Estimated by a model fitted to DFT

With ML-estimated r2SCAN+rVV10, we obtain for bcc W(111) grown on ZrN(100) a W_sep of 2.99 J m-2.
With ML-estimated r2SCAN+rVV10, we obtain for Cu(111) bonded to LiGaO2(010) (remark: this method failed a lab check: a work of adhesion's change between two substrates) a W_sep of 1.29 J m-2.
Calculations on P21212 Pd7Se4(010) on Pnma PdSi(101) with ML-estimated r2SCAN+rVV10 yield a W_sep of 2.4 J m-2.
With ML-estimated r2SCAN+rVV10, we obtain for Rh(111) bonded to CdF2(111) (remark: this method failed a lab check: a work of adhesion's change between two substrates) a W_sep of 0.98 J m-2.